Estimated by a model fitted to DFT

formula, space group, case, theory, remark, result
monoclinic HfO2, P21/c, Be on Hf's site next to a vacancy of Hf, ML-estimated HSE06, shallow levels aren't counted, transition level above valence band (-2/-4) 2.29 eV
theta-Al2O3, C2/m, interstitial Cu next to interstitial F, estimated HSE06, shallow levels aren't counted, transition level above valence band (0/-2) 6.41 eV